A fitted model's guesses for known or invented materials (not simulated directly)

According to ML-DD-RSH-CAM, interstitial H in Cu2HfTe3 [C2/m] (remark: further charges may be stable) has a transition level above valence band (0/-1) of 0.14 eV.